Machine-learning estimates, not calculations

Compound  Symmetry  Case  Functional  Remark  Result
monoclinic zirconium(IV) oxide  -  S at the O position paired with In at the Zr position  surrogate HSE06  -  binding energy (positive means attraction) for Fermi level at the host's own trapped hole's level 1.25 eV
diamond (carbon)  -  Cl at an interstitial site paired with substitutional B  ML-predicted HSE06  -  binding energy (positive means attraction) for (B_C–Cl_i)^• from B_C′ + Cl_i^• + h⁺ 2.04 eV
monoclinic HfO2  P21/c  interstitial Cu next to interstitial Fe  ML-predicted HSE06  -  binding energy (positive means attraction) for (Cu_i–Fe_i)′′′ from Cu_i′ + Fe_i′′ 0.4 eV
zinc-blende ZnSe  F-43m  Ti on Zn's site next to interstitial Li  ML-HSE06  -  binding energy (positive means attraction) for neutral defects 0.16 eV
ZrSiO4  I41/amd  Nb on Zr's site next to interstitial Cr  ML-estimated HSE06  shallow levels aren't counted  (4+/3+) defect level above the top of the valence band 1.33 eV
bulk 2H-moly disulfide  -  Sb diffusing interstitially, q=-1  ML-estimated r²SCAN  -  migration barrier 0.95 eV
c-elemental silicon  -  Si self-interstitial paired with Fe at an interstitial site  ML-HSE06  -  binding energy (positive means attraction) for (Fe_i–Si_i)^•• from Fe_i^• + Si_i^• 0.79 eV
alpha-Al2O3  R-3c  In on Al's site next to interstitial Li  ML-HSE06  -  binding energy (positive means attraction) for (In_Al–Li_i)^• from In_Al^× + Li_i^• 0.08 eV